A fitted model's guesses for known or invented materials (not first-principles results)

## Fddd Ag2SO4(011) on R-3m Ca2PI(10-14)
ML-r2SCAN+rVV10 results
remark: this method failed a lab check
separation work: 1.21 J/m²

## wurtz-stannite Cu₂ZnSiS₄(110) deposited on cubic GaSb(110)
ML-r2SCAN+rVV10 results
remark: this method failed a lab check
separation work: 0.36 J/m²

## tetragonal AgGaS₂(101) deposited on loellingite FeAs₂(101)
ML-r2SCAN+rVV10 results
remark: this method failed a lab check
separation work: 1.07 J/m²

## tetragonal ZrS(001) deposited on cubic NiAl(110), coincidence cell 2
ML-r2SCAN+rVV10 results
remark: this method failed a lab check
separation work: 1.15 J/m²

## WC-type ZrTe(112̄0) deposited on fcc Cu(110), coincidence cell 4
ML-r2SCAN+rVV10 results
remark: this method failed a lab check
separation work: 2.17 J/m²

## hexagonal LaGa₂(101̄2) deposited on tetragonal Ba₂SnO₄(001)
ML-r2SCAN+rVV10 results
remark: this method failed a lab check
separation work: 1.00 J/m²

## rhombohedral LaAlO₃(011̄2) deposited on half-Heusler YPtSb(110)
ML-r2SCAN+rVV10 results
remark: this method failed a lab check
separation work: 1.51 J/m²

## cubic CdS(110) deposited on hexagonal ScB₂(101̄1)
ML-r2SCAN+rVV10 results
remark: this method failed a lab check
separation work: 1.57 J/m²

## P6222 NbSi2(10-10) on Fm-3m ThGe(100)
ML-r2SCAN+rVV10 results
remark: this method failed a lab check
separation work: 2.52 J/m²

## hexagonal Ti₅Si₃(101̄0) deposited on tetragonal Cu₂ZnGeS₄(001)
ML-r2SCAN+rVV10 results
remark: this method failed a lab check
separation work: 3.02 J/m²

## orthorhombic MgTi₂O₅(110) deposited on rock-salt MgO(100)
ML-r2SCAN+rVV10 results
remark: this method failed a lab check
separation work: 1.00 J/m²

## Pm-3m VIr3(100) on Cmcm Ta3N5(001)
ML-r2SCAN+rVV10 results
remark: this method failed a lab check
separation work: 3.35 J/m²

## fcc Ag(100) deposited on cubic CoSi₂(111)
ML-r2SCAN+rVV10 results
remark: this method failed a lab check
separation work: 2.28 J/m²

## rock-salt NdTe(100) deposited on cation-ordered rock-salt Li₃NbO₄(100)
ML-r2SCAN+rVV10 results
remark: this method failed a lab check
separation work: 0.53 J/m²

## orthorhombic Pd₂B(010) deposited on tetragonal Bi₂O₂Se(103)
ML-r2SCAN+rVV10 results
remark: this method failed a lab check
separation work: 1.28 J/m²

## CsCl-type NdCd(110) deposited on hexagonal Sc₅Si₃(0001)
ML-r2SCAN+rVV10 results
remark: this method failed a lab check
separation work: 2.11 J/m²